Estimated by a model fitted to DFT

Formula  System  Theory  Remark  Result
β-Ga2O3  Na atom occupying a Ga site beside K replacing a Ga atom  ML-estimated HSE06  shallow levels aren't counted  thermodynamic -3/-4 level above the valence band 2.62 eV
rutile TiO2  one Ga atom in place of a host O atom immediately neighbouring one Mn atom in place of a host Ti atom  ML-estimated HSE06  -  stabilization energy of the pair in Ga_O(+5) + Mn_Ti(-1) → Ga_O–Mn_Ti(+4) 0.92 eV